Learned estimates of DFT results for real and hypothetical materials.

Calculations on the Va_Rh[0] defect in Ho2Rh3In (space group P-3m1) (Rh-rich chemical potentials) with ML-r2SCAN yield an E_f of 1.28 eV. With ML-r2SCAN, we obtain for a neutral O vacancy in CaMnO(SeO3) (space group P21/c) (O-rich) an E_f of 2.35 eV. With ML-r2SCAN, we obtain for the Va_La[0] defect in LaGaO3 (space group C2/c) (La-rich chemical potentials) an E_f of 14.20 eV. Calculations on a neutral Ti vacancy in Ti6PdAl3 (space group P21/m) (Ti-rich) with ML-r2SCAN yield an E_f of 1.53 eV. Calculations on the Va_Fe[0] defect in FeBa2 (space group I4/mmm) (Fe-rich chemical potentials) with ML-r2SCAN yield an E_f of 0.28 eV. With ML-r2SCAN, we obtain for a neutral O vacancy in Sr3SiO5 (space group I4/mcm) (O-rich) an E_f of 6.54 eV. Calculations on the Va_Hg[0] defect in ordered Th2Zn0.5Hg0.5 (space group I422) (Hg-rich chemical potentials) with ML-r2SCAN+rVV10 yield an E_f of 1.82 eV. With ML-r2SCAN, we obtain for the Va_Al[0] defect in Ta2Nb4PtAl (space group Pmmm) (Al-rich chemical potentials) an E_f of 3.43 eV. With ML-r2SCANh, we obtain for a neutral O vacancy in Ac2YbFeO6 (space group P21/c) (O-rich) an E_f of 4.99 eV. Calculations on the Va_Ce[0] defect in CeZr4Cu3As9 (space group R-3m) (Ce-rich chemical potentials) with ML-r2SCAN yield an E_f of 5.20 eV. With ML-r2SCAN, we obtain for the Va_W[0] defect in Ba5ScW4O15 (space group Cm) (W-rich chemical potentials) an E_f of 1.29 eV. Calculations on the Va_Se[0] defect in LaAsSe3 (space group Pnma) (Se-rich chemical potentials) with ML-r2SCAN yield an E_f of 1.35 eV. With ML-r2SCAN+rVV10, we obtain for the Va_Dy[0] defect in K3Dy2ScTe6 (space group C2/m) (Dy-rich chemical potentials) an E_f of 7.16 eV. With ML-r2SCAN+rVV10, we obtain for the Va_P[0] defect in Ra3Ge4P6 (space group P2_1/m) (P-rich chemical potentials) an E_f of 1.49 eV. With ML-r2SCAN+rVV10, we obtain for the Va_S[0] defect in GaSbS (space group C2/m) (S-rich chemical potentials) an E_f of 2.86 eV. With ML-r2SCAN, we obtain for the Va_O[0] defect in VTaO5 (space group P2_12_12_1) (O-rich chemical potentials) an E_f of 4.18 eV.